| Compound | Theory | Remark | Conduction band offset ΔE_c (positive if lower in AlSb) [eV] |
|---|---|---|---|
| junction between AlSb and In₀.₅₆₂₅Ga₀.₄₃₇₅As, pseudomorphic on ZnTe(110) | ML-HSE06 + SOC | this method failed a lab check | -1.35 |